Estimates, from a fitted model

The ML-estimated band-gap energy of Be3Si2N2O4 has a value of 7.50 eV.
The ML-estimated volume per atom of K7CoB15Ru2O30 has a value of 11.8 Å³.
The ML-estimated formation enthalpy of Na2Mn0.08Cr1.92O7 has a value of -1.9 eV per atom.
The ML-estimated band-gap energy of Fe0.03Bi0.97BO3 has a value of 2.78 eV.
The ML-estimated Debye θ of Ce0.91Fe4Sb11.6109Ge0.3591 has a value of 340 K.
The ML-estimated band-gap energy of Rb2Li3Zn6In3Te13 has a value of 2.63 eV.
The ML-estimated band-gap energy of CuPbO2.85N0.15 has a value of 2.32 eV.